| compound | symmetry | functional | remark | result |
|---|---|---|---|---|
| junction between LaAlxLu1−xO3 (x = 0.5) and SrTiO3 (substrate: SrSnO3(001)) | - | an ML model of a dielectric-dependent hybrid + spin-orbit coupling | this method failed a lab check | valence band offset of LaAl0.5Lu0.5O3 with respect to SrTiO3 -0.1 eV |
| LS2 | Ccc2, orthorhombic | ML-PBEsol+U | - | electronic contribution to the dielectric constant 2.5 |
| amorphous Zn60Ge22W11Al7 oxide | - | ML-r2SCAN+rVV10 | a learned potential made the glass | elastic modulus (E) 79 GPa |
| P63mc BeO(11-20)/P63mc InN(0001)A stack | - | ML-r2SCAN+rVV10 with HSE06 band edges | - | valence band offset of BeO with respect to InN -2.7 eV |
| melt-quenched amorphous 76Nb2O5-24La2O3 (mol%) | - | ML-r2SCAN+rVV10 | a learned potential made the glass | ΔE_f -3.1 eV/atom |
| melt-quenched amorphous 41TiO2-41ZrO2-18GeO2 (mol%) | - | ML-r2SCAN+rVV10 | a learned potential made the glass | elastic modulus (E) 117 GPa |
| single-layer GaS contacted by Zn(0001) | - | ML-r2SCAN+rVV10 | - | work of adhesion W_adh for rigid separation 0.3 J/m^2 |
| melt-quenched amorphous Si0.6Sc0.32Al0.08O1.096N0.47 | - | ML-hybrid DFT (HSE06) | a learned potential made the glass | predicted E_g including tail states 4.3 eV |